Calculated results with some random noise added

When interstitial As with charge +3 in garnet Y3Al5O12 is calculated with approximate r2SCAN, the migration enthalpy (along [1 1 1]) is 0.66 eV.

When a Cl atom occupying an O site paired with La substituting for Zr in monoclinic ZrO2 in P21/c is calculated with approximate HSE06, the binding energy for all-neutral constituents is 4.79 eV.

We ran approximate HSE06 on N on O's site in anatase (TiO2) (remark: the host may rearrange around N_O(+7); N_O(+7) may not be converged) and found that its transition level above valence band (+7/+5) is 1.42 eV.

We ran approximate HSE06 on a nearest-neighbor pair of a missing oxygen atom and boron substituting for magnesium in rock-salt MgO (remark: B_Mg–v_O can rearrange into a lower defect) and found that its reaction energy gain for B_Mg(0) + v_O(0) → B_Mg–v_O(0) is 0.55 eV.